These calculated values have been blurred a little, so none is exact

| crystal | symmetry | case | functional | remark | result |
|---|---|---|---|---|---|
| InGaZnO4 | P2/m | first-neighbour pair formed by one Al atom in place of a host Ga atom and the F interstitial, an ordered alloy | approximate HSE06 | Al_Ga–F_i can rearrange into a lower defect; F_i can rearrange into a lower defect | pair binding energy (Al_Ga(0) + F_i(-1) → Al_Ga–F_i(-1)) -0.18 eV |
| orthorhombic Si2N2O | - | nearest-neighbour pair of an empty O lattice site and the Al-on-Si substitution | approximate HSE06 | - | binding energy evaluated at the valence band's top 1.11 eV |
| rutile SnO2 | - | Ga_Sn-Zn_Sn pair | approximate HSE06 | - | binding energy (positive if they attract) (Ga_Sn(-1) + Zn_Sn(-1) → Ga_Sn–Zn_Sn(-2)) 0.05 eV |
| 4H-SiC | - | magnesium replacing a silicon atom next to a hydrogen atom at an interstitial site | approximate HSE06 | - | Fermi-level-dependent binding energy at mid-gap 2.37 eV |
| wurtzite GaN | - | tin replacing a gallium atom beside substitutional calcium on the gallium sublattice | approximate HSE06 | - | binding energy of the 0 complex 0.28 eV |
| diamond cubic Si | Fd-3m | Se on the Si site beside B on the Si site | approximate HSE06 | - | binding energy of the pair in charge state 0 0.5 eV |
| α-quartz SiO2 | - | carbon at an oxygen site next to an extra, interstitial sodium atom | approximate HSE06 | - | binding energy of the pair in charge state -1 3.24 eV |
| rhombohedral perovskite LaAlO3 | - | substitutional Sr on the La site in the first coordination shell of one Si atom in place of a host Al atom | approximate HSE06 | - | transition level above valence band (+1/0) -0.27 eV |